monoclinic Cd3 Se2 Te1 (Cc), (010) face by ML-r2SCAN+rVV10 → ionization energy 5.81 eV